Output of a DFT surrogate (not simulated directly):

K3Sc2Hg2HF12 (I4/mmm); ML-r²SCAN; r2SCAN gap without the coupling 3.17 eV
As1 Be1 Ca2 P1 (C2/m, no. 12); ML-r²SCAN; r2SCAN gap without the coupling 0.91 eV
Ba3 S4 Sn1 (Pm-3m, no. 221); ML-r²SCAN; r2SCAN gap without the coupling 0.94 eV
Cu1 Li1 Te3 Zr1 (Pnma, no. 62); ML-r²SCAN; r2SCAN gap without the coupling 0.17 eV
Ge2 Hf3 O18 Sc4 Ta1 (P1, no. 1); ML-r²SCAN; r2SCAN gap without the coupling 1.24 eV
As16 O5 S35 Sr16 (Pca2$_1$, no. 29); ML-r²SCAN; r2SCAN gap without the coupling 1.66 eV
C$_3$H$_6$INO (P2$_1$/c, no. 14); ML-r²SCAN; r2SCAN gap without the coupling 3.76 eV
Ag3 Ge3 N6 Sn2 (I-43m, no. 217); ML-r²SCAN; r2SCAN gap without the coupling 0.29 eV
Mn3 O18 Te3 Y2 (R32, no. 155); ML-r²SCAN; r2SCAN gap without the coupling 2.53 eV
MgGa2GeN4 (Pmm2); ML-r²SCAN; r2SCAN gap without the coupling 2.44 eV
Br1 H2 La1 Se2 (P2$_1$/m, no. 11); ML-r²SCAN; r2SCAN gap without the coupling 2.43 eV
C$_{11}$H$_5$KSe$_2$F$_5$N (P-1, no. 2); ML-r²SCAN; r2SCAN gap without the coupling 2.15 eV
Ba1 Mg1 O6 Se2 (P2$_1$/c, no. 14); ML-r²SCAN; r2SCAN gap without the coupling 4.69 eV
H2 Hg3 S2 (I2$_1$3, no. 199); ML-r²SCAN; r2SCAN gap without the coupling 1.60 eV
ordered Rb$_{0.2}$K$_{0.8}$Br$_{0.4}$I$_{0.6}$ (Immm, no. 71); ML-r²SCAN; r2SCAN gap without the coupling 4.62 eV
Ag1 Ni1 O9 P3 (P-1, no. 2); ML-r²SCAN; r2SCAN gap without the coupling 3.08 eV
RbTlPtSe2 (Imm2); ML-r²SCAN; r2SCAN gap without the coupling 0.60 eV
Ag1 Co1 Cu1 Ge1 Se4 (I-4, no. 82); ML-r²SCAN; r2SCAN gap without the coupling 0.46 eV
I7 Sc1 Te1 (C2/m, no. 12); ML-r²SCAN; r2SCAN gap without the coupling 1.87 eV
Ag1 F6 Ge1 Rb1 (P-31c, no. 163); ML-r²SCAN; r2SCAN gap without the coupling 3.28 eV
LuH8PdBr9N2 (P2/m); ML-r²SCAN; r2SCAN gap without the coupling 0.98 eV
Cu2In2Te3S (C2); ML-r²SCAN; r2SCAN gap without the coupling 0.44 eV
Be1 C6 Cs2 Fe1 N6 (Fm-3m, no. 225); ML-r²SCAN; r2SCAN gap without the coupling 4.92 eV
S1 Sc2 Se2 (Immm, no. 71); ML-r²SCAN; r2SCAN gap without the coupling 0.97 eV